junction between β-(Al0.75In0.25)2O3 and β-Al1.25In0.25Ga0.5O3 on β-Al0.5Ga1.5O3(001) by an ML model of a dielectric-dependent hybrid + spin-orbit coupling (remark: this method failed a lab check) -> electron barrier from the first layer into the second layer -0.13 eV
GeSiS4 [I-4], Ga_Ge by ML-r2SCAN with HSE06 band edges (remark: further charges may be stable) -> acceptor ionization energy (0/−) 0.92 eV
Fm-3m BaTe(100) on F-43m ZnTe(110) by ML-r2SCAN+rVV10 (remark: this method failed a lab check) -> ideal work of separation 0.29 J m⁻²
Cs3K2AgBi2 [Fmm2] by ML-r2SCAN, quasi-harmonic to first order -> r²SCAN orientation-averaged coefficient of linear thermal expansion at 300 K 31.4 ppm/°C
LaCu2 contact to 6H-SiC (0001) by ML-r2SCAN -> interface energy E_int 1.25 J m⁻²
InTiN2 [P3] by ML-r2SCAN -> estimated energy gap 0.00 eV
amorphous Sc/Mg-doped HfO2 (9 cation % Sc and 8 cation % Mg) by ML-r2SCAN with HSE06's shift (remark: a learned potential made the glass; this method failed a lab check) -> estimated E_Tauc 5.50 eV
Bi [R-3m], dilute Fe solute by ML-r2SCAN+rVV10 -> impurity solution energy relative to its pure element 2.13 eV
Ra14Co7MoO31 [P4_2/nmc], (2 0 1) face, from the bulk band edges by ML-HSE06 -> E_vac − E_VBM 4.77 eV
GeS [Pmn2_1] by ML-r2SCAN+D4 -> bulk elastic modulus 26.1 GPa
Mn2TiS4 [Imma], neutral Ti vacancy, Ti-rich by ML-r2SCAN -> defect formation enthalpy ΔHf 5.47 eV
amorphous Mg-Ta-O (cation ratio Mg:Ta = 52:48) by ML-r2SCAN with HSE06's shift (remark: a learned potential made the glass; this method failed a lab check) -> estimated E_Tauc 4.96 eV